Machine-learning estimates, not calculations

## 4H-SiC, substitutional Sn on the Si sublattice beside an Al_C substitution
ML-predicted HSE06 results
energy lowering upon pairing, Al_C(0) + Sn_Si(0) → Al_C–Sn_Si(0): 0.13 eV